# Surrogate-model predictions (not calculations)

crystal & symmetry & method & estimated band gap [eV] \\
\hline
monoclinic K₃Li₃Mn₂IrPt₃S₁₃ & #9 & ML-DFT (r2SCAN) & 0.6 \\